Surrogate-model predictions

{"compound": "Fm-3m Pd(111) on P42/mnm MnO2(110)", "method": "estimated r²SCAN+rVV10", "remark": "this method failed a lab check: work of separation", "work of separation [J/m²]": 1.7}